crystal & space group & case & method & result \\
\hline
Sn$_{4}$YLa$_{3}$O$_{14}$ & R$\bar{3}$m & T = 300 K & ML-DFT (r2SCAN) & isotopically pure lattice thermal conductivity 3.15 W/(m K) \\
Al$_{5}$Fe$_{3}$O$_{12}$ & Cm & temperature: 300 & ML-DFT (r2SCAN) & mean lattice thermal conductivity with one isotope of each element at 300 K by the Boltzmann equation in r2SCAN 16.2 W/(m K) \\
UFeBa$_{2}$O$_{6}$ & Fm$\bar{3}$m & T = 300 K & ML-r2SCAN+U & isotopically pure lattice thermal conductivity 5.1 W/(m K) \\
Na$_{2}$HSbO$_{4}$ & Ima2 & T = 300 K & ML-DFT (r2SCAN) & isotopically pure lattice thermal conductivity 3.21 W/(m K) \\